{"compound": "Y3ScAu4", "space_group": "P4/mmm", "method": "ML-r2SCAN", "R at λ = 450 nm [%]": 31.2}
{"compound": "Ag3HfPt2", "space_group": "P4/mmm", "method": "ML-r2SCAN", "R at λ = 450 nm [%]": 50.7}
{"compound": "Sr2Zn5Cu2Pd5", "space_group": "Pm", "method": "ML-r2SCAN", "R at λ = 450 nm [%]": 53.6}
{"compound": "BaMn6Rh2Au", "space_group": "Cm", "method": "ML-r2SCAN", "R at λ = 450 nm [%]": 50.9}